Surrogate-model predictions

| crystal | functional | remark | work of separation W$_{sep}$ [J/m^2] |
|---|---|---|---|
| ZrW$_2$ (111) (Fd$\bar{3}$m)/BaO (100) (Fm$\bar{3}$m) interface | estimated r²SCAN+rVV10 | this method failed a lab check: work of separation | 1.46 |
| Pm-3m BaSnO3(110) on Pca21 ZrO2(110) | estimated r²SCAN+rVV10 | - | 1.76 |
| YPO$_4$ (110) (I4$_1$/amd)/InGaO$_3$ (0001) (P6$_3$/mmc) interface | estimated r²SCAN+rVV10 | - | 0.78 |
| P63/mmc TaS2(0001) on Imm2 Cu2SnTe3(101) | estimated r²SCAN+rVV10 | - | 0.68 |